germanium monoxide (No. 87)
functional: ML-r2SCAN+rVV10
predicted Eg: 1.71 eV

LaZnAl4Ge2 (No. 166)
functional: ML-r2SCAN
electrical resistivity at 300 K: 18.4 uOhm cm

La3Ta on an a-SiO2 substrate
functional: ML-r2SCAN
remark: a learned potential made the glass
unrelaxed W_sep: 2.82 J/m²

PbSnO3–SrHf0.75Sn0.25O3 heterointerface grown on SrZrO3(001)
functional: an ML model of a dielectric-dependent hybrid + spin-orbit coupling
remark: this method failed a lab check
valence-band edge of PbSnO3 above that of SrHf0.75Sn0.25O3: 1.04 eV

LaYRh4In2 (No. 187)
functional: ML-r2SCAN
ωp: 3.47 eV

Na5Gd4Si4O16F (No. 82)
functional: ML-r2SCAN
remark: without LO-TO splitting
highest phonon wavenumber at q = 0 (without LO–TO splitting): 986 1/cm

Sr3P2O2Se6 (P-3)
functional: ML-HSE06
predicted Eg: 2.49 eV

CrPd6Sn (No. 123)
functional: ML-r2SCAN
shear elastic modulus: 53 GPa